Estimated by a model fitted to DFT

Formula  Space group  Case  Theory  Remark  Result
α-Al2O3  R-3c  Mg on Al's site next to Si on O's site  ML-predicted DFT-HSE06  shallow levels aren't counted  (+5/+3) defect level below the bottom of the conduction band 6.08 eV
m-zirconium dioxide  -  In–Sc defect pair (In_Zr–Sc_Zr)  ML-predicted DFT-HSE06  -  Eb (energy cost of separating the pair) for (In_Zr–Sc_Zr)^0 from In_Zr^0 + Sc_Zr^0 1.02 eV
diamond cubic Si  Fd-3m  interstitial Li next to interstitial N  ML-estimated DFT-HSE06  -  Eb (energy cost of separating the pair) for (Li_i–N_i)^0 from Li_i^+1 + N_i^-1 1.37 eV